Neural-network predictions for materials that may not exist.

crystal & symmetry & case & theory & remark & result \\
\hline
HfMnSb & F-43m & - & ML-r2SCAN & - & magnitude of the spin polarization at the Fermi level 89.3 % \\
Na6WO6 & I4mm & - & ML-r2SCAN shifted to the HSE06 gap & - & predicted blueshift of the absorption onset from the bandgap 0.306 eV \\
DyGe2TaO8 & I-4m2 & - & ML-r2SCAN & - & largest thickness-shear coupling k² 2.1 % \\
orthorhombic MnCrAs$_{4}$Pt$_{2}$ & Pcca, #54 & - & ML-r2SCAN & - & cohesive energy E$_{c}$ 4.03 eV atom⁻¹ \\
AlCr3Te6 & P-31m & - & ML-r2SCAN & - & Ranganathan–Ostoja-Starzewski anisotropy index 0.265 \\
triclinic La$_{2}$Mg$_{2}$Cr$_{2}$TeSe$_{10}$ & P1, #1 & - & ML-r2SCAN and PBEsol+U & - & integrated IR intensity (strongest peak) 579 km/mol \\
Cs14CrGa3Bi7Pt7 & P-1 & - & ML-r2SCAN+rVV10 & - & Ranganathan–Ostoja-Starzewski anisotropy index 0.94 \\
tetragonal Au$_{3}$GeO$_{4}$ & I$\bar{4}$2m, #121 & - & ML-r2SCAN & - & specific heat capacity at constant volume c$_{V}$ (T = 298 K) 0.224 J/g·K \\
tetragonal Sc$_{2}$Pd$_{4}$InGa & P4/mmm, #123 & - & ML-r2SCAN & - & real relative permittivity (n² − k²) at 633 nm -4.3 \\
In0.375Ga0.625As/AlAs on In0.25Ga0.75As(001) & - & - & ML-HSE06 with spin–orbit coupling & - & predicted band gap E$_{g}$ of In$_{0.375}$Ga$_{0.625}$As 0.77 eV \\
orthorhombic CsRbBe$_{2}$Tl$_{2}$O$_{6}$ & Cmcm, #63 & - & ML-r2SCAN & - & ρ 6.73 g/cm3 \\
Cu2CoGeS4 & I-42m & - & ML-r2SCAN & - & maximum longitudinal piezoelectric coefficient d$_{33}$* 0.5 pC/N \\
tetragonal Ba$_{2}$MgIn$_{3}$Sn$_{4}$ & P$\bar{4}$m2, #115 & - & ML-r2SCAN & - & incompressibility K 40 GPa \\
tetragonal BaLa$_{2}$PtO$_{5}$ & P4/mbm, #127 & $\mathrm{N_{O}}$ & ML-r2SCAN with HSE06 band edges & further charges may be stable & (0/-1) acceptor level below the conduction band 2.29 eV \\
cubic HfZrCrFe & F$\bar{4}$3m, #216 & - & ML-r2SCAN & - & magnetization 0.415 T \\
trigonal Y$_{8}$GaGe$_{7}$Rh$_{4}$ & P$\bar{3}$m1, #164 & - & ML-r2SCAN & - & cohesive energy E$_{c}$ 5.24 eV atom⁻¹ \\